## Cu₃Au (111) on a ZnF₂ (110) (rutile structure) substrate
ML-r2SCAN+rVV10 with HSE06 band edges results
ΦBn: 1.45 eV

## Hf (0001) on an YF₃ (001) (β-YF3 structure) substrate
ML-r2SCAN+rVV10 with HSE06 band edges results
ΦBn: 3.13 eV

## Pt (111) on a TiO₂ (101) (anatase structure) substrate
ML-r2SCAN+rVV10 with HSE06 band edges results
ΦBn: 0.58 eV

## NiAl(110) on TiO2(101) (anatase structure)
ML-r2SCAN+rVV10 with HSE06 band edges results
ΦBn: 0.10 eV

## Rh (111) on a BiOCl (001) (matlockite structure) substrate
ML-r2SCAN+rVV10 with HSE06 band edges results
ΦBn: 0.05 eV

## Cr(110) on LaInO3(010) (orthorhombic perovskite structure)
ML-r2SCAN+rVV10 with HSE06 band edges results
ΦBn: 1.00 eV

## Co(0001) on NaTaO3(001) (orthorhombic perovskite structure)
ML-r2SCAN+rVV10 with HSE06 band edges results
ΦBn: 0.28 eV

## Mo(110) on KBr(001) (rock salt structure)
ML-r2SCAN+rVV10 with HSE06 band edges results
ΦBn: 1.59 eV